O6Sr2TaYb [P2_1/c], native O interstitial, in the growth limit that most favours this defect; ML-r2SCAN with HSE06 band edges (remark: further charges may be stable); formation energy E_f of the defect with charge +1 for a Fermi level at the top of the valence band 1.30 eV
PtAl2/ZnO (10-10); ML-r2SCAN with HSE06 band edges (remark: this method failed a lab check); hole injection barrier 2.67 eV
InHf3Se6 [P-31m]; ML-r2SCAN+rVV10; E_coh 5.25 eV/atom
HfO4W [C2]; ML-r2SCANh; estimated SOC-corrected band gap 1.47 eV